Surrogate-model predictions

formula & case & theory & migration energy [eV] \\
\hline
ZrO2 & Ru_i^+2, monoclinic & ML-predicted r2SCAN & 3.4 \\